Values estimated by a neural network (not calculations):

Crystal  Space group  Case  Theory  IP [eV]
orthorhombic selenium monosulfide (SeS)  Fddd  (010) facet, from the bulk band edges  ML-HSE06  5.7
C4H8N10O4  P21/c  (101) surface, from the bulk band edges  ML-HSE06  7.6
monoclinic Ag2Pd(TeO4)2  C2/c  (110) facet, from the bulk band edges  ML-r2SCAN  5.9
LaMoSbO6  P21/c  (010) surface, from the bulk band edges  ML-HSE06  7.3
orthorhombic cadmium selenite (CdSeO3)  Pnma  (210) facet, from the bulk band edges  ML-r2SCAN  7.0
C7H9Br4Hg2NO  P-1  (-111) surface, from the bulk band edges  ML-HSE06  7.2
hexagonal WMo3Se2S6  P-6m2  (20-21) facet, from the bulk band edges  ML-r2SCAN+rVV10  5.2
fresnoite-type Na2VO(P2O7)  -  (112) facet, from the bulk band edges  ML-HSE06  7.5
trigonal scandium aluminum fluoride (ScAl2F9)  P-3m1  (11-20) facet, from the bulk band edges  ML-HSE06  12.1
LiV2O5  Cmcm  (010) surface, from the bulk band edges  ML-HSE06  6.7
triclinic La2CaGeO6  P-1  (110) facet, from the bulk band edges  ML-HSE06  5.8
MgPtF6  R-3  (11-20) surface, from the bulk band edges  ML-r2SCAN+U  9.6
SrB4O7  Pnma  (101) surface, from the bulk band edges  ML-HSE06  7.6
orthorhombic cesium lanthanum magnesium telluride (CsLaMgTe3)  Cmcm  (111) facet, from the bulk band edges  ML-r2SCAN  4.9
monoclinic Ca2OF2  C2/m  (001) facet, from the bulk band edges  ML-HSE06  6.4
monoclinic calcium scandium niobium oxide (Ca2ScNbO6)  C2/m  (001) facet, from the bulk band edges  ML-HSE06  5.5